At the ML-r²SCAN with HSE06 band edges level, N$_\text{O}$ in ScTaO$_{4}$ (scandium tantalate) (space group Pnc2, orthorhombic) (in the growth that favours it most) (remark: further charges may be stable) shows a ΔE$_{f}$(q = +2) with the Fermi energy at the VBM of -0.9 eV. According to ML-r²SCAN with HSE06 band edges, interstitial Ni in NiSeO2 (space group P1) (in the growth that favours it most) (remark: further charges may be stable) has a ΔE$_{f}$(q = +2) with the Fermi energy at the VBM of 0.4 eV. According to ML-r²SCAN with HSE06 band edges, O$_\text{i}$ in Ba2 O8 Pt3 (space group C2/m, monoclinic) (in the growth that favours it most) (remark: further charges may be stable) has a ΔE$_{f}$(q = +2) with the Fermi energy at the VBM of 1.6 eV. At the ML-r²SCAN with HSE06 band edges level, Si vacancy in Zn2SnSiAs4 (space group I-4) (in the growth that favours it most) (remark: further charges may be stable) shows a ΔE$_{f}$(q = +2) with the Fermi energy at the VBM of 1.4 eV. At the ML-r²SCAN+rVV10 with HSE06 band edges level, S vacancy in MgZnS2 (space group Pca21) (in the growth that favours it most) (remark: further charges may be stable) shows a ΔE$_{f}$(q = +2) with the Fermi energy at the VBM of -1.7 eV. According to ML-r²SCAN+rVV10 with HSE06 band edges, Fe$_\text{Te}$ in smirnite (Bi$_{2}$O$_{2}$(TeO$_{3}$)) (in the growth that favours it most) (remark: further charges may be stable) has a ΔE$_{f}$(q = +2) with the Fermi energy at the VBM of 0.4 eV. At the ML-r²SCAN with HSE06 band edges level, V$_\text{Se}$ in Ag1 Al1 Se1 Te1 (space group I2$_{1}$2$_{1}$2$_{1}$, orthorhombic) (in the growth that favours it most) (remark: further charges may be stable) shows a ΔE$_{f}$(q = +2) with the Fermi energy at the VBM of 0.9 eV. According to ML-r²SCAN with HSE06 band edges, Sc$_\text{N}$ in N3 Sc1 Sr3 (space group P2$_{1}$/c, monoclinic) (in the growth that favours it most) (remark: further charges may be stable) has a ΔE$_{f}$(q = +2) with the Fermi energy at the VBM of 1.3 eV.